Properties predicted by machine learning:

1. a-Ta0.9B0.1O2.4/GaN: ML-r2SCAN with hybrid band edges (remark: a learned potential made the glass; this method failed a lab check) ΔEc (insulator relative to the semiconductor) 1.28 eV
2. a-HfSiO4/Mn3W interface, interfacial oxygen 7 nm⁻²: ML-r2SCAN (remark: a learned potential made the glass; this method failed a lab check) eWF 4.99 eV
3. a-SiO2/InO_x/a-HfO2: ML-r2SCAN (remark: a learned potential made the glass; this method failed a lab check; the HfO2 is largely crystalline) threshold voltage shift -0.168 V
4. RbAu(SO4)2 (#2), at T = 300 K: ML-r2SCAN lattice thermal conductivity κl in the absence of isotopic disorder 1.21 W/(m K)
5. β-In0.5Ga1.5O3/β-Ga2O3 interface, coherently strained to (010)-oriented β-Al0.75In0.25GaO3: an ML model of a dielectric-dependent hybrid + spin-orbit coupling (remark: this method failed a lab check) barrier height for electrons going from the first layer to the second layer 0.49 eV
6. SiO2–ZrO2–Al2O3 glass (70.5 mol% SiO2, 24.2 mol% ZrO2, 5.3 mol% Al2O3): ML-r2SCAN+rVV10 (remark: a learned potential made the glass) energy of formation -3.12 eV per atom
7. solid solution of lead in ruthenium at a temperature of 550 K: ML-r2SCAN grain boundary segregation free energy -1.02 eV
8. Y0.53Si0.39Sr0.08O1.31N0.23 glass: ML-HSE06 (remark: a learned potential made the glass) predicted gap with tail states 4.51 eV
9. Li3CrAgSbSe5 (#9): ML-r2SCAN hole effective mass 1.31 m_0
10. Al5Ge35Sb5Te12Se43 glass (at.%): ML-r2SCAN+D3 (remark: a learned potential made the glass) predicted electronic gap not counting tail states 1.43 eV
11. NiAl2Se (#166): ML-r2SCAN predicted electronic band gap 0.00 eV
12. Ba2CuScO4 (#123), (110) slab: ML-r2SCAN γ_surf 0.93 J/m^2
13. Hf3TaSb4 (#146), (01-12) slab: ML-r2SCAN γ_surf 1.14 J/m^2
14. RbCa2Nb3O10 (#127): ML-r2SCAN high-frequency dielectric constant ε∞ (r2SCAN) 4.31
15. K3Mg2MoO6 (C2/m): ML-r2SCAN+U hole effective mass 14.4 m_0
16. Y2HfTaNb4 (R-3m), (0001) surface: ML-r2SCAN γ_surf 1.39 J/m^2